Palladium diffusion via vacancies in orthorhombic RhPdSn₂ intermetallic [Pmc2₁] (path: the easiest) was studied in ML-r2SCAN on a learned potential's paths, where its migration barrier equals 1.56 eV.
the tetragonal AgAuF₄(112)/scheelite-type ZrGeO₄(112) heterojunction was studied in ML-r2SCAN+rVV10 with HSE06 band edges, where its valence offset (film less substrate) equals 0.47 eV.